crystal; space group; system; theory; migration barrier [eV]
rhombohedral calcium hafnate (CaHfO3); R3c; Ca vacancy migration, ion charge: 2, path: the easiest; ML-HSE06 on a learned potential's paths; 2.70